{"formula": "BaNaCsSe₂", "sg": "C2/m", "xc": "ML-r2SCAN+rVV10", "estimated smallest same-k valence-to-conduction gap with SOC [eV]": 2.58}
{"formula": "Cd₂HgS₂Se", "sg": "Cmc2₁", "xc": "ML-r2SCAN+rVV10", "estimated volume deformation potential of the minimum direct band gap [eV]": -2.01}